## 57Ta2O5–23La2O3–20Nb2O5 glass (mol%)
ML-r²SCAN with HSE06's shift results
remark: a learned potential made the glass; this method failed a lab check
predicted Tauc gap: 4.58 eV